Machine-learning estimates, not calculations

Q: What does ML-estimated r2SCAN+rVV10 give for hexagonal Ti2AlC(0001) on top of tetragonal Ti5Se4(110)?
A: The ideal work of separation is 2.57 J m⁻².

Task: estimate the ML-estimated r2SCAN+rVV10 result for P-3m1 PtTe2(0001) on P4/mbm Nb3B2(111).
Answer: ideal work of separation 2.13 J m⁻²